Machine-learning estimates, not calculations

Calculations on a nearest-neighbor pair of a Mg_C substitution and indium on the carbon site in C (space group Fd-3m) with estimated HSE06 (remark: shallow levels aren't counted) yield a thermodynamic +1/0 level above the valence band of 0.85 eV.
With ML-estimated HSE06, we obtain for the nearest-neighbour configuration of one Si atom in place of a host O atom and the Re_Hf substitutional defect in monoclinic HfO2 (space group P21/c) (remark: shallow levels aren't counted) a ε(+1/0) − E_V of 3.01 eV.
Calculations on the Ge_B-O_i complex in bulk hexagonal BN with ML-predicted HSE06 (remark: shallow levels aren't counted) yield an energy of the +1/-1 transition above the valence band top of 1.7 eV.
Calculations on Sn on Si's site next to a vacancy of N in β-Si3N4 (space group P63/m) with ML-predicted HSE06 (remark: shallow levels aren't counted) yield a ε(0/-1) above the valence band maximum of 2.73 eV.
Calculations on the B_Si substitutional defect and Li at a site normally held by Si on neighbouring sites in alpha-quartz SiO2 with surrogate HSE06 (remark: shallow levels aren't counted) yield a 0/-1 level, VBM-referenced of 2.4 eV.
With ML-estimated HSE06, we obtain for the Sc-on-Ca substitution directly beside Zr substituting for Ca in fluorite CaF2 (remark: shallow levels aren't counted) a thermodynamic charge transition level (+1/0) from the valence band of 8.04 eV.
With ML-HSE06, we obtain for the Ti_Zn-Co_i complex in wurtzite ZnO (remark: shallow levels aren't counted) a transition level above valence band (+3/+2) of 1.69 eV.
Calculations on one Fe atom in an interstitial position immediately neighbouring the H interstitial in zinc-blende InP with ML-predicted HSE06 (remark: shallow levels aren't counted) yield a E(+2/+1) − E_VBM of 0.27 eV.